Machine-learning estimates for materials that may not exist (not simulated directly).

crystal, space group, system, method, remark, result
AlAg(02-21) slab, R-3m, -, ML-r2SCAN meta-GGA, -, specific surface energy 0.93 J m-2
ordered In0.75Al0.25N, P-43m, "Al_i diffusion, ion charge: 3, path: the easiest", ML-r2SCAN+rVV10 on a learned potential's paths, -, migration energy 2.27 eV
Ra2CdMoO6, Fm-3m, Mo on Ra's site, ML-r2SCAN with HSE06 band edges, further charges may be stable, (0/+) defect level above the top of the valence band 3.19 eV
WC3, P63/mmc, (0001) surface, ML-r2SCAN meta-GGA, -, specific surface energy 2.45 J m-2
YSc2In3Se6, C2/m, "interstitial H, in the growth that favours it most", ML-r2SCAN+rVV10 with HSE06 band edges, further charges may be stable, formation energy with the Fermi level at midgap 1.15 eV
"non-crystalline silicon boron calcium magnesium oxide (B/(Si+B+Ca+Mg) = 0.22, Ca/(Si+B+Ca+Mg) = 0.2, Mg/(Si+B+Ca+Mg) = 0.08)", -, -, ML-r2SCAN+rVV10, a learned potential made the glass, density 2.48 g/cm^3
NaLi3WO5, P-1, -, ML-r2SCANh, without LO-TO splitting, highest Γ-point phonon frequency 856 cm⁻¹
Cu(111)/MgSiN2(010) stack, -, -, ML-r2SCAN+rVV10, this method failed a lab check, separation work 1.59 J m-2